amorphous B12P13N75 (at.%); ML-r²SCAN (remark: a learned potential made the glass; the modulus is about 15% above a fully relaxed glass's); elastic modulus 86 GPa
triclinic Sr8Mn3Zn7Ga7O32 (P-1, #2); ML-r2SCAN+U; bulk modulus K 129 GPa